Estimates, from a fitted model

Columns: ML-estimated energy gap [eV]; ML-estimated total thermal conductivity [W/mK]; ML-estimated linear thermal expansion coefficient [10⁻⁶/K]; ML-estimated bulk modulus [GPa]
Tm₃B₄.₇₅Ba₀.₂₅O₁₂ [Pmna] | 6.78, 4.57, 7.5, 163
AgRh₀.₉₅Ho₀.₀₅O₂ | 1.76, 6.3, 5.5, 159
Fe₂SiTe₃Se | 0.60, 1.29, 15.4, 28.9
VZnTe₃ | 0.33, 1.00, 13.5, 38.0
La₂CoSO₆ [P2₁/c] | 2.75, 2.04, 12.3, 99
LaAlSnO₄ | 3.28, 2.33, 9.0, 92
BaHoClO₂ | 5.43, 2.52, 12.6, 80
SnS₁.₉₃Se₀.₀₇ | 2.11, 3.51, 11.2, 30.2
antimony phosphide | 0.82, 9.2, 10.1, 42.0
K₀.₁₅Cs₀.₈₅LaTe₂ | 2.52, 1.06, 18.9, 23.8
Al0.23Y0.77N | 2.31, 4.09, 9.1, 158
Tl₆Zn₂Cr₆O₂₃ | 2.23, 1.86, 9.9, 64
LuIO3 [Pnma] | 3.20, 1.83, 15.7, 81
Cs9SmCo9P2S20 | 1.39, 0.98, 20.3, 26.4
FeAg₂.₄Sb₀.₆C₆N₆ | 3.79, 1.27, 15.7, 23.3
Ba₀.₅Sr₀.₅Si₂ | 1.17, 12.4, 12.8, 41.5
NaSe₇SiY₃ | 2.31, 0.89, 13.3, 58
Co0.99Cu0.01Cl2 | 3.85, 3.06, 20.2, 25.6
Sr₂PdS₂Cl₂ | 1.31, 1.59, 22.3, 42.4
Sr₃SnMo₃F₂₂ | 2.40, 1.41, 16.3, 31.6
KNb₀.₇₅Ta₀.₂₅Te₃ | 0.39, 0.57, 23.6, 23.2
Zn₂Ge₀.₉₉In₀.₀₁S₄ | 3.11, 3.43, 8.0, 51
Ba2Cu(BrO)2 [I4/mmm] | 1.99, 2.49, 20.3, 45.7
Ba3Cr2O9 | 2.37, 2.04, 15.9, 59
Hg₂GeS₄ | 2.18, 0.83, 9.9, 42.4
CaZn₂Ni₂Mo₆O₁₇ | 1.35, 3.76, 8.7, 177
La₂Ga₀.₃₃SbTe₄S | 0.62, 0.66, 15.2, 44.5
LaFeGe₂S₇ | 1.77, 1.14, 11.3, 46.7
silver metagermanate | 1.96, 1.15, 8.9, 79
Sr3Si(SbSe4)2 | 1.35, 0.493, 16.7, 35.1
As2S0.15Se2.85 | 1.86, 1.05, 23.1, 18.1
Rb₂Sn₀.₉Ge₀.₁P₂Se₆ | 1.96, 0.58, 26.5, 16.5